{"formula": "tetragonal MoSi2 (101)/orthorhombic Ag3PS4 (010) junction", "xc": "ML-r²SCAN+rVV10", "remark": "this method failed a lab check", "work of separation [J m⁻²]": 1.24}
{"formula": "rhombohedral Bi (0001)/orthorhombic LaCrO3 (001) junction", "xc": "ML-r²SCAN+rVV10", "remark": "this method failed a lab check", "work of separation [J m⁻²]": 0.46}